Calculated results with some random noise added

HfO2 [Pca21], Al on Hf's site next to a vacancy of O by approximate HSE06 -> E_bind (positive = bound) for EF at the CBM -0.17 eV
β-Ga2O3 [C2/m], N on O's site next to N on O's site by approximate HSE06 -> transition level ε(+2/+3) measured from the VBM 1.54 eV
α-Al2O3 [R-3c], Ca on Al's site next to Y on Al's site by approximate HSE06 -> E_bind (positive = bound) for (Ca_Al–Y_Al)⁺² formed from Ca_Al⁺¹ + Y_Al⁺¹ -0.18 eV
HfZrO4 [Pc], Sr–La complex (Sr_Hf–La_Hf), ordered alloy structure by approximate HSE06 -> E_bind (positive = bound) for (La_Hf–Sr_Hf)⁰ formed from La_Hf⁰ + Sr_Hf⁰ 0.27 eV
Ge-I, Al-vacancy complex (v_Ge–Al_Ge) by approximate HSE06 -> E_bind (positive = bound) for EF at the CBM 0.23 eV
rhombohedral LaAlO3, vacancy–Mg complex (v_Al–Mg_Al) by approximate HSE06 -> E_bind (positive = bound) for (Mg_Al–v_Al)⁻⁴ formed from Mg_Al⁻¹ + v_Al⁻³ -0.29 eV
hexagonal GaN, vacancy–Cd complex (v_N–Cd_Ga) by approximate HSE06 -> E_bind (positive = bound) for (Cd_Ga–v_N)⁰ formed from Cd_Ga⁻¹ + v_N⁺¹ 1.9 eV
Si2N2O [Cmc21], As diffusing interstitially, orthorhombic, q=-1 by approximate r2SCAN -> migration energy barrier along the [0 0 1] direction 0.77 eV
hexagonal La2O3 [P-3m1], Hf on La's site next to interstitial O by approximate HSE06 (remark: the host may rearrange around Hf_La–O_i(-3)) -> E_bind (positive = bound) for (Hf_La–O_i)⁻³ formed from Hf_La⁻¹ + O_i⁻² 0.58 eV
4H-SiC [P63mc], O–F complex (O_i–F_i) by approximate HSE06 -> E_bind (positive = bound) for (F_i–O_i)⁺¹ formed from F_i⁺¹ + O_i⁰ 1.04 eV
monoclinic ZrO2 [P21/c], F on O's site next to a vacancy of Zr by approximate HSE06 (remark: the host may rearrange around F_O–v_Zr(+1); the host may rearrange around F_O–v_Zr(0); F_O–v_Zr can rearrange into a lower defect) -> transition level ε(0/+1) measured from the VBM 1.86 eV
GaP [F-43m], Ru diffusing interstitially, zinc-blende, q=0, unpaired electrons: 2 by approximate HSE06 -> Em (3D) 1.3 eV